# Values estimated by a neural network (not calculations)

Q: What does ML-r2SCAN with HSE06 band edges give for magnesium on the aluminum site (MgAl) in Al2 Ru3 Si3 (P1̄, triclinic) (remark: further charges may be stable)?
A: The transition level above valence band (0/-1) is 0.01 eV.

Q: What does ML-r²SCAN give for a-Si–Al–Y–O (21.4 at.% Si, 12.5 at.% Al, 1.8 at.% Y and 64.3 at.% O) (remark: a learned potential made the glass)?
A: The formation energy is -3.02 eV/atom.